These calculated values have been blurred a little, so none is exact

Q: What does approximate HSE06 give for O substituting for P next to Si on the In site in zinc-blende InP?
A: The binding energy (positive if they attract) (Fermi level at the valence band's top) is 0.32 eV.